According to ML-r²SCAN+rVV10, amorphous 69Al2O3-27.6SiO2-3.4Y2O3 (mol%) (remark: a learned potential made the glass) has a mass per unit volume of 3.1 g/cm^3.

According to ML-r²SCAN+rVV10, amorphous 82.7ZnO-12.6SiO2-4.7In2O3 (mol%) (remark: a learned potential made the glass) has a mass per unit volume of 5.2 g/cm^3.

According to ML-r²SCAN+rVV10, amorphous 81CaO-12GeO2-7SiO2 (mol%) (remark: a learned potential made the glass) has a mass per unit volume of 3.2 g/cm^3.

At the ML-r²SCAN+rVV10 level, amorphous Sb54S46 (remark: a learned potential made the glass) shows a mass per unit volume of 4.6 g/cm^3.

At the ML-r²SCAN+rVV10 level, amorphous 67.5SiO2-32.5In2O3 (mol%) (remark: a learned potential made the glass) shows a mass per unit volume of 4.5 g/cm^3.

According to ML-r²SCAN+rVV10, amorphous S30Ge11Al18Se41 (remark: a learned potential made the glass) has a mass per unit volume of 3.4 g/cm^3.

According to ML-r²SCAN+rVV10, amorphous Si29Se29Te42 (remark: a learned potential made the glass) has a mass per unit volume of 4.0 g/cm^3.

According to ML-r²SCAN+rVV10, amorphous Pt74Si17In9 oxide (remark: a learned potential made the glass) has a mass per unit volume of 6.9 g/cm^3.

According to ML-r²SCAN+rVV10, amorphous 47.1Ta2O5-52.9GeO2 (mol%) (remark: a learned potential made the glass) has a mass per unit volume of 6.3 g/cm^3.

At the ML-r²SCAN+rVV10 level, amorphous 72.6SiO2-27.4Lu2O3 (mol%) (remark: a learned potential made the glass) shows a mass per unit volume of 5.2 g/cm^3.

At the ML-r2SCAN level, amorphous Co51Ta14B16Ba19 (remark: a learned potential made the glass) shows a mass per unit volume of 7.6 g/cm^3.

According to ML-r²SCAN+rVV10, amorphous Zn55Al45 oxynitride with 44% N (remark: a learned potential made the glass) has a mass per unit volume of 4.2 g/cm^3.

At the ML-r²SCAN+rVV10 level, amorphous As16Se48S36 (remark: a learned potential made the glass) shows a mass per unit volume of 3.5 g/cm^3.

According to ML-r²SCAN+rVV10, amorphous Ta20Se53Te27 (remark: a learned potential made the glass) has a mass per unit volume of 6.1 g/cm^3.

At the ML-r2SCAN level, amorphous Zr59Co14B14P13 (remark: a learned potential made the glass) shows a mass per unit volume of 6.4 g/cm^3.

According to ML-r²SCAN+rVV10, amorphous 57.8ZnO-31.1SiO2-8.3In2O3-2.8Al2O3 (mol%) (remark: a learned potential made the glass) has a mass per unit volume of 4.6 g/cm^3.

According to ML-r²SCAN+rVV10, amorphous 29.7In2O3-26.6Ga2O3-43.8MgO (mol%) (remark: a learned potential made the glass) has a mass per unit volume of 5.5 g/cm^3.

According to ML-r²SCAN+rVV10, amorphous Sb19Si24Te57 (remark: a learned potential made the glass) has a mass per unit volume of 4.9 g/cm^3.

According to ML-r²SCAN+rVV10, amorphous Ge19Te43Se32S6 (remark: a learned potential made the glass) has a mass per unit volume of 4.8 g/cm^3.

At the ML-r²SCAN+rVV10 level, amorphous 73.9La2O3-26.1ZrO2 (mol%) (remark: a learned potential made the glass) shows a mass per unit volume of 6.1 g/cm^3.

According to ML-r²SCAN+rVV10, amorphous As25Sb18Te23S34 (remark: a learned potential made the glass) has a mass per unit volume of 4.5 g/cm^3.

At the ML-r²SCAN+rVV10 level, amorphous Ge24Hf8Te41Se27 (remark: a learned potential made the glass) shows a mass per unit volume of 5.3 g/cm^3.

At the ML-r²SCAN+rVV10 level, amorphous 74.1Al2O3-11.1B2O3-14.8SiO2 (mol%) (remark: a learned potential made the glass) shows a mass per unit volume of 3.0 g/cm^3.

According to ML-r²SCAN+rVV10, amorphous Si0.66Ca0.27Al0.07O0.537N0.772 (remark: a learned potential made the glass) has a mass per unit volume of 2.9 g/cm^3.

At the ML-r²SCAN+rVV10 level, amorphous B62W21Bi17 oxide (remark: a learned potential made the glass) shows a mass per unit volume of 4.5 g/cm^3.

At the ML-r²SCAN+rVV10 level, amorphous Zr0.45Hf0.35B0.2O1.761N0.093 (remark: a learned potential made the glass) shows a mass per unit volume of 6.5 g/cm^3.

According to ML-r²SCAN+rVV10, amorphous Sb17S56Se27 (remark: a learned potential made the glass) has a mass per unit volume of 3.5 g/cm^3.

At the ML-r²SCAN+rVV10 level, amorphous 31.8Al2O3-37.8BaO-27SiO2-3.4B2O3 (mol%) (remark: a learned potential made the glass) shows a mass per unit volume of 3.6 g/cm^3.

At the ML-r2SCAN level, amorphous Fe64B21Ta11Zr4 (remark: a learned potential made the glass) shows a mass per unit volume of 8.9 g/cm^3.

According to ML-r²SCAN+rVV10, amorphous Al62Zr23Ni15 oxide (remark: a learned potential made the glass) has a mass per unit volume of 4.1 g/cm^3.

According to ML-r²SCAN+rVV10, amorphous Se80Ge11Sc9 oxide (remark: a learned potential made the glass) has a mass per unit volume of 4.1 g/cm^3.

According to ML-r2SCAN, amorphous Fe81B9Ta10 (remark: a learned potential made the glass) has a mass per unit volume of 9.0 g/cm^3.